Surrogate-model predictions

[ML-estimated r²SCAN+rVV10] NiB(010) on top of MoP2(111): work of separation (WoS) = 2.4 J m-2
[ML-estimated r²SCAN+rVV10] Cu2ZnSiS4(110) on top of LuPO4(110): work of separation (WoS) = 0.62 J m-2